{"formula": "Si–Sb–Se glass (49 at.% Si, 9 at.% Sb and 42 at.% Se)", "xc": "an ML model of a learned potential", "density [g/cm³]": 3.6}